Predictions of a model fitted to DFT for real and hypothetical materials (not simulated directly)

Q: What does ML-PBEsol give for Ge2La2Mg (P4/mbm, tetragonal)?
A: The total magnetic moment per atom is 0.000 μB per atom.

Q: What does ML-r2SCAN+U shifted to the HSE06 gap give for F5GaNi (C2/c, monoclinic)?
A: The photon energy at which the direct absorption coefficient reaches 10 μm⁻¹ is 7.48 eV.

Q: What does ML-HSE06 give for C12H22IPSi (P21, monoclinic)?
A: The estimated smallest valence-to-conduction band separation at the same k-point is 4.48 eV.

Q: What does ML-r2SCAN give for Sc2MnRu (P4/mmm)?
A: The Debye temp. is 378 K.

Task: estimate the ML-r2SCAN result for AgRhSr3 (C2/m, monoclinic).
Answer: product of resistivity and electron mean free path along the least favourable axis 49.6 ×10⁻¹⁶ Ω m²

Q: What does ML-r2SCAN give for Fe6HfMn6 (Cmce, orthorhombic)?
A: The figure of merit ρ_0λ is 25.8 ×10⁻¹⁶ Ω m².

Q: What does ML-r2SCAN give for Sr2Zr7O16 (R-3) (at 300 K)?
A: The phonon thermal conductivity for a grain size of 100 nm is 4.13 W m⁻¹ K⁻¹.

Task: estimate the ML-r2SCAN result for Ga3Ir2PtTe4Y (Pm, monoclinic).
Answer: ε″ (interband, 0.75 eV) 10.2

Q: What does ML-r2SCAN+rVV10 give for BeHg4S5 (I-4, tetragonal)?
A: The E_coh is 2.58 eV per atom.

Q: What does ML-r2SCAN+rVV10 give for CuSe5Sn2Ti (Cmc21, orthorhombic)?
A: The DFT+SOC formation energy is -0.63 eV per atom.

Q: What does ML-r2SCAN give for Ga2PtSr3 (P4/m, tetragonal)?
A: The r.m.s. Fermi speed is 3.34 ×10⁵ m/s.